A fitted model's guesses for possibly hypothetical materials (not first-principles results):

## orthorhombic La6Al5Ga (space group Cmmm, orthorhombic)
ML-r2SCAN results
reflectance at 550 nm: 60 %

## SnSb3Pd20 (space group Cmmm)
ML-r2SCAN results
reflectance at 550 nm: 62 %

## cubic LaRuCo4 (space group F-43m, cubic)
ML-r2SCAN results
reflectance at 550 nm: 59 %

## hexagonal Sr2Ca8Zn11In3 (space group P-6, hexagonal)
ML-r2SCAN results
reflectance at 550 nm: 63 %

## hexagonal Ca2Au2In3Al (space group P6/mmm, hexagonal)
ML-r2SCAN results
reflectance at 550 nm: 64 %

## orthorhombic Zr6ZnPd5Au6 (space group Pmma, orthorhombic)
ML-r2SCAN results
reflectance at 550 nm: 49 %

## orthorhombic Mg3V4Mo2Rh3W (space group Cmmm, orthorhombic)
ML-r2SCAN results
reflectance at 550 nm: 62 %

## Ni2CoAl3 (space group P-4m2)
ML-r2SCAN results
reflectance at 550 nm: 42 %

## tetragonal TiPd5Sn (space group P4/mmm, tetragonal)
ML-r2SCAN results
reflectance at 550 nm: 66 %

## trigonal Ni3Pt2Zn (space group P-3m1, trigonal)
ML-r2SCAN results
reflectance at 550 nm: 65 %

## MgIrPdSn (space group P21/m)
ML-r2SCAN results
reflectance at 550 nm: 48 %

## CaRuIr2Al4 (space group R-3m)
ML-r2SCAN results
reflectance at 550 nm: 51 %

## LaIr2InSb (space group R32)
ML-r2SCAN results
reflectance at 550 nm: 48 %

## orthorhombic La3Ag3Ga2 (space group Cmcm, orthorhombic)
ML-r2SCAN results
reflectance at 550 nm: 56 %

## orthorhombic MgNi6Os2 (space group Cmcm, orthorhombic)
ML-r2SCAN results
reflectance at 550 nm: 65 %

## hexagonal HfNb2Sb (space group P-6m2, hexagonal)
ML-r2SCAN results
reflectance at 550 nm: 53 %

## rhombohedral Mg3Zr2Sn6PdPt4 (space group R-3m, rhombohedral)
ML-r2SCAN results
reflectance at 550 nm: 50 %

## monoclinic Pt2Sc3Te (space group C2/m, monoclinic)
ML-r2SCAN results
reflectance at 550 nm: 36 %

## tetragonal K2Ir3AgSb4 (space group P-4m2, tetragonal)
ML-r2SCAN results
reflectance at 550 nm: 43 %

## triclinic V3GaN2 (space group P-1, triclinic)
ML-r2SCAN results
reflectance at 550 nm: 54 %

## tetragonal CuFe12 (space group I4/mmm, tetragonal)
ML-r2SCAN results
reflectance at 550 nm: 54 %

## Hf5GaGe3 (space group P63/mcm)
ML-r2SCAN results
reflectance at 550 nm: 50 %

## monoclinic Cr7Te8 (space group C2/m, monoclinic)
ML-r2SCAN results
reflectance at 550 nm: 31 %

## rhombohedral Au3Sn (space group R-3m, rhombohedral)
ML-r2SCAN results
reflectance at 550 nm: 72 %